According to ML-r2SCAN meta-GGA, Sr9Nb16In3Pd8 (Pmma) has a plasma frequency of 2.21 eV.
According to ML-r2SCAN meta-GGA, BaSr4Sc4B8Rh11 (No. 216) has a plasma frequency of 2.50 eV.
According to ML-r2SCAN meta-GGA, InTiIr2Se (No. 119) has a plasma frequency of 3.06 eV.
According to ML-r2SCAN meta-GGA, La6MnGaFe (No. 217) has a plasma frequency of 1.87 eV.
According to ML-r2SCAN+rVV10, IrIn15Sb16 (No. 119) has a plasma frequency of 1.05 eV.
According to ML-r2SCAN meta-GGA, TaWMn4 (No. 164) has a plasma frequency of 1.56 eV.
At the ML-r2SCAN meta-GGA level, Bi16H2IrPd6Ru5 (P-4m2) shows a plasma energy ħω_p (r2SCAN) of 2.76 eV.
According to ML-r2SCAN meta-GGA, Ca2LaPt3Ge4 (P-4m2) has a plasma frequency of 4.17 eV.
At the ML-r2SCAN meta-GGA level, CaMgAuAl (No. 36) shows a plasma frequency of 4.39 eV.
According to ML-r2SCAN meta-GGA, AgIn8Bi2 (No. 12) has a plasma frequency of 5.31 eV.
At the ML-r2SCAN meta-GGA level, Y2IrGe (Amm2) shows a plasma energy ħω_p (r2SCAN) of 3.19 eV.
According to ML-r2SCAN meta-GGA, Nb3Mo2B12 (No. 166) has a plasma frequency of 5.28 eV.
According to ML-r2SCAN meta-GGA, Cr5Ru6Pt (Cmmm) has a plasma frequency of 4.16 eV.
At the ML-r2SCAN meta-GGA level, MgNi6P4 (No. 187) shows a plasma frequency of 3.41 eV.
At the ML-r2SCAN meta-GGA level, Sc5Mn8Zn10Ru3Pt4 (Pnma) shows a plasma frequency of 1.91 eV.
At the ML-r2SCAN meta-GGA level, ScAu6Zn6 (Immm) shows a plasma frequency of 4.93 eV.
According to ML-r2SCAN meta-GGA, Y5MnCo3As4Pt15 (No. 123) has a plasma frequency of 2.91 eV.
At the ML-r2SCAN meta-GGA level, CaSc2In3 (No. 123) shows a plasma frequency of 3.51 eV.
According to ML-r2SCAN meta-GGA, Ga3Au2 (R-3) has a plasma frequency of 5.45 eV.
According to ML-r2SCAN meta-GGA, ZrReSi (No. 62) has a plasma frequency of 2.70 eV.
According to ML-r2SCAN meta-GGA, Hf3Pd2Al4 (No. 12) has a plasma frequency of 3.34 eV.
At the ML-r2SCAN meta-GGA level, Co3RhPt4 (No. 51) shows a plasma frequency of 4.84 eV.
According to ML-r2SCAN meta-GGA, Pt3NiSb8 (No. 10) has a plasma frequency of 3.32 eV.
At the ML-r2SCAN meta-GGA level, Ni2PtCu2Zn2 (No. 12) shows a plasma frequency of 5.04 eV.
At the ML-r2SCAN meta-GGA level, BaSrZn5 (No. 62) shows a plasma frequency of 2.81 eV.
According to ML-r2SCAN meta-GGA, TcNiSi2 (Pnma) has a plasma frequency of 2.74 eV.
According to ML-r2SCAN meta-GGA, ZrCu8Cd3 (R3m) has a plasma frequency of 3.66 eV.
At the ML-r2SCAN meta-GGA level, MnCo2Ni3Ge3Au6 (No. 156) shows a plasma frequency of 4.63 eV.
According to ML-r2SCAN meta-GGA, SrIrGe3 (No. 74) has a plasma frequency of 3.23 eV.
At the ML-r2SCAN meta-GGA level, CuTaS2 (No. 187) shows a plasma frequency of 0.80 eV.
According to ML-r2SCAN meta-GGA, RhCu2Al4 (Cmmm) has a plasma frequency of 5.36 eV.
At the ML-r2SCAN meta-GGA level, Ca2B2N (No. 166) shows a plasma energy ħω_p (r2SCAN) of 3.42 eV.